A fitted model's guesses for possibly hypothetical materials (not calculations)

With ML-r2SCAN+D3, we obtain for amorphous Ge30Ga12Se58 (remark: a learned potential made the glass) a formation energy E_f of -0.29 eV/atom.

Calculations on a-Si₀.₇₆Al₀.₁₅Zr₀.₀₉OxNy (N/(N+O) = 0.13) with ML-r2SCAN+rVV10 (remark: a learned potential made the glass) yield an elastic modulus (E) of 92 GPa.